Machine-learning estimates, not calculations

Calculations on interstitial Ru atoms with charge 0 in Si2N2O (space group Cmc21) (orthorhombic) with surrogate HSE06 yield a long-range migration barrier of 0.69 eV. Calculations on the -1 state of vacancy-assisted I on N sites (with V_N) in BN (hexagonal) with ML-estimated HSE06 yield a rate-limiting migration barrier of 4.68 eV. Calculations on mobile interstitial Pd [0] in ZnTe (space group F-43m) (zinc-blende) with ML-predicted r2SCAN yield a migration barrier of 0.39 eV. Calculations on interstitial Au diffusion in TiO2 (space group P42/mnm) (rutile, charge +2) with ML-estimated r2SCAN yield a migration barrier of 0.7 eV. With estimated r2SCAN, we obtain for Co on the Si site paired with a Si vacancy, q = -1 in Si (diamond-cubic) a diffusion barrier of 1.33 eV. Calculations on interstitial Fe diffusion in InGaAs2 (space group P-4m2) (ordered zinc-blende, charge +3) with ML-r2SCAN yield a hopping barrier for long-range diffusion of 0.84 eV. With estimated r2SCAN, we obtain for migration of interstitial W in GaAs (space group F-43m) (zinc-blende, charge +3) a migration energy of 1.58 eV. With ML-r2SCAN, we obtain for He migration by the interstitial mechanism in Ag (space group Fm-3m) (fcc) a hopping barrier for long-range diffusion of 0.12 eV. Calculations on As_Pt bound to a nearest-neighbour Pt vacancy in Pt (fcc) with ML-estimated r2SCAN yield a migration barrier of 0.86 eV. With ML-predicted r2SCAN, we obtain for Au on interstitial sites in the -1 charge state in CdTe (space group F-43m) (zinc-blende) a migration barrier of 0.69 eV. Calculations on interstitially diffusing Te, q = +4 in bixbyite Y2O3 with ML-predicted r2SCAN yield a migration energy of 2.18 eV. Calculations on Te_O bound to a nearest-neighbour O vacancy in the +2 charge state in SnO2 (rutile) with ML-HSE06 yield a migration enthalpy of 2.69 eV. With surrogate HSE06, we obtain for interstitial Fe atoms [+1] in GeO2 (α-quartz) an energy barrier for diffusion (excluding formation) of 0.19 eV. With estimated HSE06, we obtain for Hf migration by the vacancy mechanism in AlN (space group P63mc) (wurtzite, on Al's site, paired with a vacancy of Al, charge -2) a migration energy of 2.63 eV. Calculations on vacancy-mediated cobalt diffusion in Ge (space group Fd-3m) (diamond-cubic, on Ge's site, paired with a vacancy of Ge, charge 0) with surrogate HSE06 yield a kinetic barrier to long-range diffusion of 0.91 eV. With ML-r2SCAN, we obtain for strontium migration by the vacancy mechanism in ZnSe (space group F-43m) (zinc-blende, on Zn's site, paired with a vacancy of Zn, charge -2) an energy barrier for diffusion (excluding formation) of 1.84 eV. With estimated r2SCAN, we obtain for Au_Ta bound to a nearest-neighbour Ta vacancy in rock-salt TaC a migration barrier of 4.55 eV. Calculations on migration of interstitial N in HfO2 (space group Pca21) (polar orthorhombic, charge +3) with ML-r2SCAN yield a hopping barrier for long-range diffusion of 0.9 eV. Calculations on Bi on interstitial sites [+1] in β-Ga2O3 with ML-estimated HSE06 yield an activation energy for migration of 0.76 eV. Calculations on Hf_Zn with a neighbouring V_Zn, q = 0 in ZnS (zinc-blende) with surrogate HSE06 yield a migration enthalpy of 1.62 eV. Calculations on C_i, q = +4 in Al2O3 (θ-phase) with ML-r2SCAN yield a long-range migration barrier of 1.58 eV. Calculations on vanadium migration by the interstitial mechanism in ZrO2 (space group P21/c) (monoclinic, charge +5) with ML-estimated HSE06 yield a migration barrier of 1.92 eV. With ML-predicted HSE06, we obtain for vanadium migration by the interstitial mechanism in SnO (space group P4/nmm) (tetragonal, charge +2) a migration barrier of 0.98 eV. Calculations on the -1 state of Cr_Si with a neighbouring V_Si in SiC (3C) with estimated HSE06 yield an energy barrier for diffusion (excluding formation) of 4.44 eV.